Machine-learning estimates, not calculations

Crystal  Method  Remark  Result
interface between Ce(111) and Ta2C(01−11)  estimated r2SCAN+rVV10  this method has passed no lab check, and failed one on pairs that react  interface separation energy 3.15 J m⁻²
film of TaN(10-10) [P-6m2] on tetragonal TiAlN2(001) [rock salt (100)]  estimated r2SCAN+rVV10  -  work of separation per unit area 4.14 J m⁻²
film of orthorhombic HfSi(001) on cubic PbSe(111)  estimated r2SCAN+rVV10  this method failed a lab check: work of separation  work of separation per unit area 0.96 J m⁻²
film of cubic CaO(100) on rock-salt NaI(100)  estimated r2SCAN+rVV10  -  work of separation per unit area 0.29 J m⁻²
interface between NiAl(110) and WC-terminated W2C(110)  estimated r2SCAN+rVV10  this method has passed no lab check, and failed one on pairs that react  interface separation energy 3.3 J m⁻²
P6/mmm CoSn(10-10) on P63/mmc V2AlC(0001)  estimated r2SCAN+rVV10  -  work of separation per unit area 4.18 J m⁻²
film of tetragonal Sn(100) on tetragonal AgAlSe2(101)  estimated r2SCAN+rVV10  this method failed a lab check: work of separation  work of separation per unit area 0.66 J m⁻²
Fm-3m Ni(100) on F-43m GaSb(100)  estimated r2SCAN+rVV10  this method failed a lab check: work of separation  work of separation per unit area 2.62 J m⁻²
film of rhombohedral PrAlO3(10-14) on cubic RbI(100)  estimated r2SCAN+rVV10  -  work of separation per unit area 0.33 J m⁻²
Fm-3m VN(100) on Fdd2 PtF4(010)  estimated r2SCAN+rVV10  this method failed a lab check: work of separation  work of separation per unit area 2.94 J m⁻²
interface between Ce(001) and rutile-structured TiO2(110)  estimated r2SCAN+rVV10  this method failed a lab check: a work of adhesion's change between two substrates  interface separation energy 2.82 J m⁻²
film of bcc Mo(110) on fcc Co(111)  estimated r2SCAN+rVV10  -  work of separation per unit area 5.16 J m⁻²